These calculated values have been blurred a little, so none is exact

approximate DFT-r2SCAN run on wurtzite AlN (space group P6₃mc), vacancy-assisted diffusion of substitutional Be on Al sites, q = -4 (remark: The guest and the vacancy have formal charges of one sign, so they may repel, and be kept together only by the definition) finished: migration barrier in the (0 0 1) plane = 2.67 eV
approximate DFT-HSE06 run on HfZrO4 (space group Pc), Y on Zr's site, an ordered alloy finished: (0/−1) acceptor level above the valence band = -0.05 eV
approximate DFT-HSE06 run on 4H-SiC (space group P6₃mc), Ga incorporated on the Si sublattice adjacent to a missing Si atom (remark: Ga_Si–v_Si can rearrange into a lower defect; v_Si can rearrange into a lower defect) finished: binding energy of the complex (isolated defects minus complex) for Ga_Si (q = -1) + v_Si (q = -1) -> (Ga_Si-v_Si) (q = -2) = -0.93 eV
approximate DFT-HSE06 run on ZrSiO4 (space group I41/amd), Ti migration by the interstitial mechanism, zircon-type, charge +2, unpaired electrons: 2 finished: migration barrier height along [0 0 1] = 0.56 eV
approximate DFT-HSE06 run on BN (space group F-43m), Mg on B's site next to a vacancy of N (remark: v_N can rearrange into a lower defect) finished: binding energy of the complex (isolated defects minus complex) for Fermi level at the valence band maximum = 3.27 eV
approximate DFT-HSE06 run on alpha-GaN, Cd incorporated on the Ga sublattice adjacent to Li incorporated on the Ga sublattice (remark: the host may rearrange around Cd_Ga–Li_Ga(+1)) finished: binding energy of the complex (isolated defects minus complex) for Cd_Ga (q = 0) + Li_Ga (q = +1) -> (Cd_Ga-Li_Ga) (q = +1) = 1.36 eV
approximate DFT-HSE06 run on hafnon (HfSiO₄), Ti incorporated on the Hf sublattice adjacent to a missing O atom finished: (+1/0) donor level above the valence band = 4.48 eV
approximate DFT-HSE06 run on wurtzite ZnO (space group P63mc), N on O's site next to S on O's site (remark: N_O–S_O(+4) may not be converged; N_O–S_O can rearrange into a lower defect) finished: (+4/+3) transition level below the conduction band = 2.72 eV
approximate DFT-HSE06 run on monoclinic HfO2 (space group P21/c), Ti on Hf's site next to interstitial O finished: (−3/−4) transition level above the valence band = 6.01 eV
approximate DFT-HSE06 run on bixbyite In2O3 (space group Ia-3), F on O's site next to F on O's site finished: binding energy of the complex (isolated defects minus complex) for neutral defects = 0.01 eV
approximate DFT-r2SCAN run on diamond-cubic Ge (space group Fd3̄m), interstitial Li diffusion, q = +1 finished: three-dimensional migration energy = 0.5 eV
approximate DFT-HSE06 run on zinc-blende InP (space group F-43m), Mg on In's site next to O on P's site finished: binding energy of the complex (isolated defects minus complex) for neutral defects = 2.31 eV